Surrogate-model predictions.

Crystal, Space group, Method, Refractive index at 589 nm
monoclinic Tl2YSb4O12Cl, Cm, ML-r2SCAN+rVV10 shifted to the HSE06 gap, 2.1